Learned estimates of DFT results for real and hypothetical materials:

Crystal & Space group & Method & C$_{66}$ [GPa] \\
\hline
ZrTaN$_2$ & No. 62 & ML-DFT-r2SCAN & 174 \\
LaAs2Ge & P4/mmm & ML-DFT-r2SCAN & 44 \\
GaRuP$_2$ & No. 26 & ML-DFT-r2SCAN & 81 \\
LaCrN$_2$ & No. 38 & ML-DFT-r2SCAN & 91 \\
Sr$_3$Zn$_2$As$_4$ & No. 12 & ML-r2SCAN+rVV10 & 32 \\
Y$_2$Fe$_5$Si$_4$Ni$_2$Ge$_6$ & No. 5 & ML-DFT-r2SCAN & 84 \\
SrIn$_2$S$_4$ & No. 66 & ML-DFT-r2SCAN & 24 \\
GdRu$_4$Si$_4$ & No. 142 & ML-DFT-r2SCAN & 100 \\
Ba$_3$Al$_2$GaPtRh$_2$ & No. 115 & ML-DFT-r2SCAN & 31 \\
Ni$_8$Zn$_5$B$_4$ & No. 65 & ML-DFT-r2SCAN & 97 \\
Ba5Ta6W4O32 & Cc & ML-DFT-r2SCAN & 60 \\
CuMnInS$_4$ & No. 74 & ML-DFT-r2SCAN & 23 \\
ZrPt$_8$Be$_4$ & No. 139 & ML-DFT-r2SCAN & 107 \\
Na$_2$Cr$_2$TiS$_6$ & No. 12 & ML-DFT-r2SCAN & 42 \\
SrPr$_2$Sc$_2$O$_7$ & No. 36 & ML-r2SCAN+rVV10 & 76 \\
Sn$_2$VPtN & No. 123 & ML-DFT-r2SCAN & 58 \\